Machine-learning estimates, not calculations

cadmium(II) telluride (CdTe), silver incorporated on the cadmium sublattice adjacent to carbon incorporated on the cadmium sublattice; ML-predicted HSE; complex binding energy (positive if bound) for Fermi energy at the conduction band edge: 0.21 eV
cubic yttrium(III) oxide, carbon incorporated on the yttrium sublattice adjacent to zirconium incorporated on the yttrium sublattice; ML-HSE; complex binding energy (positive if bound) for (C_Y–Zr_Y)^{0} formed from C_Y^{-1} + Zr_Y^{+1}: 0.85 eV
gallium(III) nitride (GaN), cadmium incorporated on the gallium sublattice adjacent to lutetium incorporated on the gallium sublattice; ML-predicted HSE; complex binding energy (positive if bound) for (Cd_Ga–Lu_Ga)^{-1} formed from Cd_Ga^{-1} + Lu_Ga^{0}: 0.02 eV
cuprite dicopper oxide, aluminum incorporated on the copper sublattice adjacent to the oxygen vacancy; ML-predicted HSE; complex binding energy (positive if bound) for (Al_Cu–V_O)^{+1} formed from Al_Cu^{+1} + V_O^{0}: -0.1 eV
alpha-Al2O3 (space group R-3c), Zr on Al's site next to interstitial C; ML-estimated HSE (remark: shallow levels aren't counted); donor ionization energy (0/+1): 3.77 eV
hafnium orthosilicate (HfSiO4) (space group I41/amd), copper incorporated on the hafnium sublattice adjacent to zinc incorporated on the hafnium sublattice; ML-predicted HSE; complex binding energy (positive if bound) for (Cu_Hf–Zn_Hf)^{-2} formed from Cu_Hf^{-1} + Zn_Hf^{-1}: 0.53 eV
4H-SiC (space group P63mc), Ga on Si's site next to interstitial Cl; ML-estimated HSE; complex binding energy (positive if bound) for neutral defects: 3.75 eV
aluminium nitride (AlN), migration of the arsenic interstitial, q = +1; ML-HSE; migration barrier: 1.22 eV
gallium(III) arsenide (GaAs), silicon incorporated on the arsenic sublattice adjacent to tellurium incorporated on the arsenic sublattice; ML-estimated HSE; complex binding energy (positive if bound) for (Si_As–Te_As)^{0} formed from Si_As^{-1} + Te_As^{+1}: 0.28 eV
carbon (C) (space group Fd-3m), oxygen substitutional adjacent to a scandium substitutional; surrogate HSE; complex binding energy (positive if bound) for (O_C–Sc_C)^{0} formed from O_C^{+1} + Sc_C^{-1}: 5.06 eV
monoclinic zirconium oxide (space group P21/c), titanium incorporated on the zirconium sublattice adjacent to tungsten incorporated on the zirconium sublattice; estimated HSE; complex binding energy (positive if bound) for (Ti_Zr–W_Zr)^{+3} formed from Ti_Zr^{+1} + W_Zr^{+2}: -0.04 eV
titanium monocarbide (TiC) (space group Fm-3m), V_Ti-mediated La_Ti diffusion, rock-salt; surrogate r²SCAN; migration barrier: 5.18 eV